Estimates, from a fitted model

For each compound: ML-estimated band gap [electronvolts]; ML-estimated Debye temperature [K]
Pr4Ge3Se6O6 (R-3): 2.51 255
Er0.1Ho1.9Ti2O7: 3.63 521
MgZn3Se4: 2.97 268
AgAlGeSe4: 2.22 215
Lu0.18Pr0.82VO4: 3.34 388
Ga2SnPbSe6: 1.69 181
Sn3Sc2Se7: 0.82 209
Mg0.7Ca0.3Nb2O6: 3.95 522
LuGaWO6: 3.77 423
LiSb0.6Bi0.4S2: 1.05 237
MnPbO3: 1.64 327
Rb2Na0.03Ag0.97BiBr6: 2.10 139
Rb0.2Na0.8Br: 6.72 191
La4AlSbS9: 2.30 274
TeO(P2O7): 4.42 452
Rb2NaGaCl6: 5.18 217
KCuGa2Se4: 1.76 210
Pt(YS2)2: 1.26 280
Ba2La0.97Sm0.03NbO6: 3.96 335
Y0.06La2.94GdSe6: 1.35 232
Ga0.26In0.74As0.56Sb0.44: 0.29 237
Yb3ClO4: 3.91 318
Zn0.5Hg0.5Se0.1S0.9: 1.56 220
Nd0.5GeCr0.5Te3: 0.26 181
CdRuF6: 2.39 242
Si0.8Sn0.2S: 1.67 291
Rb0.05K0.95CuS2: 1.55 237
Cd0.05Ga0.95Sb0.91Te0.09: 0.75 254
BiOBr0.98I0.02 (P4/nmm): 2.61 165
K5RbTi3Se3S6: 1.64 217
Na2Ga2GeSe6: 2.57 189
Ba3Bi1.5Nd0.5SO9: 3.11 271